Surrogate-model predictions

{"compound": "Rh(100) (Fm-3m)/InP(100) (F-43m) interface", "method": "estimated r2SCAN+rVV10", "remark": "this method failed a lab check: work of separation", "separation work [J m-2]": 3.71}
{"compound": "BaMg2As2(0001) (P-3m1)/GaAs(111)B (F-43m) interface", "method": "estimated r2SCAN+rVV10", "separation work [J m-2]": 1.2}
{"compound": "I4/mcm Fe2B(101) on P63/mmc Re(0001)", "method": "estimated r2SCAN+rVV10", "separation work [J m-2]": 4.5}
{"compound": "Fd-3m Si(111) on F-43m LiZnN(110)", "method": "estimated r2SCAN+rVV10", "separation work [J m-2]": 2.23}
{"compound": "YPt3(110) (Pm-3m)/YMg(100) (Pm-3m) interface", "method": "estimated r2SCAN+rVV10", "separation work [J m-2]": 4.41}
{"compound": "Ti2AlN(0001) (P63/mmc)/Pt2B(10-10) (P63/mmc) interface", "method": "estimated r2SCAN+rVV10", "separation work [J m-2]": 5.62}
{"compound": "Zr5Te6(10-10) (P-3m1)/ZrTe2(0001) (P-3m1) interface", "method": "estimated r2SCAN+rVV10", "separation work [J m-2]": 0.26}
{"compound": "MoP(10-11) (P-6m2)/YAg(100) (Pm-3m) interface", "method": "estimated r2SCAN+rVV10", "separation work [J m-2]": 3.32}
{"compound": "HoMg(100) (Pm-3m)/SmRh(110) (Pm-3m) interface", "method": "estimated r2SCAN+rVV10", "separation work [J m-2]": 2.66}
{"compound": "LaNi2(111) (Fd-3m)/Cu3Au(111) (Pm-3m) interface", "method": "estimated r2SCAN+rVV10", "separation work [J m-2]": 2.78}
{"compound": "P63/mmc Mg(10-11) on Cmcm TiSi2(010)", "method": "estimated r2SCAN+rVV10", "separation work [J m-2]": 1.97}
{"compound": "La2BiO2(103) (I4/mmm)/In(001) (I4/mmm) interface", "method": "estimated r2SCAN+rVV10", "separation work [J m-2]": 0.78}
{"compound": "AlN(0001)A (P63mc)/RbHoO2(0001) (R-3m) interface", "method": "estimated r2SCAN+rVV10", "separation work [J m-2]": 0.53}
{"compound": "CrSb(10-10) (P63/mmc)/FeRh(100) (Pm-3m) interface", "method": "estimated r2SCAN+rVV10", "separation work [J m-2]": 2.82}
{"compound": "YB-terminated YB2(11−21)–La(111) interface", "method": "estimated r2SCAN+rVV10", "remark": "this method has passed no lab check, and failed one on pairs that react", "ideal work of separation (W_sep) [J m-2]": 2.5}
{"compound": "CdGeAs2(110) (I-42d)/MoS2(0001) (R3m) interface", "method": "estimated r2SCAN+rVV10", "separation work [J m-2]": 0.25}
{"compound": "TiAl3(101) (I4/mmm)/Ag2F(10-10) (P-3m1) interface", "method": "estimated r2SCAN+rVV10", "separation work [J m-2]": 2.99}
{"compound": "Pmmn TaNi3(001) on Pmmn Cu3Ge(001)", "method": "estimated r2SCAN+rVV10", "separation work [J m-2]": 4.01}
{"compound": "WB2(0001) (P63/mmc)/BaAu2O4(110) (I41/a) interface", "method": "estimated r2SCAN+rVV10", "remark": "this method failed a lab check: work of separation", "separation work [J m-2]": 3.94}
{"compound": "CdF2(110)–Al3Sc(111) interface", "method": "estimated r2SCAN+rVV10", "remark": "this method failed a lab check: a work of adhesion's change between two substrates", "ideal work of separation (W_sep) [J m-2]": 1.54}
{"compound": "LuS(100) (Fm-3m)/Cs2TeCl6(111) (Fm-3m) interface", "method": "estimated r2SCAN+rVV10", "remark": "this method failed a lab check: work of separation", "separation work [J m-2]": 1.26}
{"compound": "P4/mmm FeNi(100) on P4/nmm SnO(001)", "method": "estimated r2SCAN+rVV10", "remark": "this method failed a lab check: work of separation", "separation work [J m-2]": 1.52}
{"compound": "Hf2S(0001) (P63/mmc)/LiZn(100) (Fd-3m) interface", "method": "estimated r2SCAN+rVV10", "separation work [J m-2]": 2.53}
{"compound": "Ba3SnO(110) (Pm-3m)/Ti8C5(0001) (R-3m) interface", "method": "estimated r2SCAN+rVV10", "separation work [J m-2]": 1.12}
{"compound": "MoSi2(110)–Fe(110) interface", "method": "estimated r2SCAN+rVV10", "remark": "this method has passed no lab check, and failed one on pairs that react", "ideal work of separation (W_sep) [J m-2]": 4.42}
{"compound": "PrOBr(001) (P4/nmm)/AcOBr(001) (P4/nmm) interface", "method": "estimated r2SCAN+rVV10", "separation work [J m-2]": 0.56}
{"compound": "HoRh(111) (Pm-3m)/SiO2(10-10) (P3221) interface", "method": "estimated r2SCAN+rVV10", "remark": "this method failed a lab check: work of separation", "separation work [J m-2]": 3.15}
{"compound": "Fm-3m Co(111) on Fm-3m Al(100)", "method": "estimated r2SCAN+rVV10", "separation work [J m-2]": 3.75}
{"compound": "Ca(100) (Fm-3m)/Cr5B3(101) (I4/mcm) interface", "method": "estimated r2SCAN+rVV10", "separation work [J m-2]": 2.62}
{"compound": "Na(100) (Im-3m)/Ti8C5(01-12) (R-3m) interface", "method": "estimated r2SCAN+rVV10", "separation work [J m-2]": 0.85}
{"compound": "Cu3Al(100) (Pmmn)/CuSe2(010) (Pnnm) interface", "method": "estimated r2SCAN+rVV10", "separation work [J m-2]": 1.21}
{"compound": "TaSi2(0001) (P6422)/La4Ti3O12(0001) (R-3) interface", "method": "estimated r2SCAN+rVV10", "remark": "this method failed a lab check: work of separation", "separation work [J m-2]": 1.27}